Cs₂GaO₄P in Pmn2₁, no. 31, gallium–cesium anti-site defect pair, charge: 0; ML-r²SCAN; antisite pair formation energy (nearby sites): 3.62 eV
Sc4AlN4 in I4/m, Sc and Al on each other's sites, charge: 0; ML-r²SCAN; antisite pair formation energy (nearby sites): 1.09 eV
Pt₅InZn intermetallic in P4/mmm, no. 123, indium–platinum anti-site defect pair, charge: 0; ML-r²SCAN; antisite pair formation energy (nearby sites): 1.16 eV
yttrium zirconium nickel boride (YZrNi₈B₂) in P6/mmm, no. 191, boron–nickel anti-site defect pair, charge: 0; ML-r²SCAN; antisite pair formation energy (nearby sites): 1.97 eV
I₃OTi₄ in Pm3̄m, no. 221, iodine–oxygen anti-site defect pair, charge: 0; ML-r²SCAN; antisite pair formation energy (nearby sites): 3.34 eV
Bi₆Ge₃S₁₄ in P3, no. 143, germanium–bismuth anti-site defect pair, charge: 0; ML-r²SCAN; antisite pair formation energy (nearby sites): 0.76 eV
strontium neodymium oxide (SrNd₂O₄) in Pnma, no. 62, neodymium–strontium anti-site defect pair, charge: 0; ML-r²SCAN; antisite pair formation energy (nearby sites): 0.74 eV
HoMgNi intermetallic in P6̄2m, no. 189, holmium–nickel anti-site defect pair, charge: 0; ML-r²SCAN; antisite pair formation energy (nearby sites): 2.33 eV
Sn₂Mo₃Ru₄ intermetallic in P2₁/c, no. 14, molybdenum–tin anti-site defect pair, charge: 0; ML-r²SCAN; antisite pair formation energy (nearby sites): 0.61 eV
calcium cadmium selenide (CaCd₃Se₄) in P4̄3m, no. 215, cadmium–calcium anti-site defect pair, charge: 0; ML-r2SCAN+rVV10; antisite pair formation energy (nearby sites): -0.12 eV
ordered CuHg₀.₅Zn₀.₅Te₂ in I4̄2m, no. 121, copper–mercury anti-site defect pair, charge: 0; ML-r2SCAN+rVV10; antisite pair formation energy (nearby sites): 0.05 eV
zirconium silicide (ZrSi₂) in Fm3̄m, no. 225, zirconium–silicon anti-site defect pair, charge: 0; ML-r²SCAN; antisite pair formation energy (nearby sites): 3.71 eV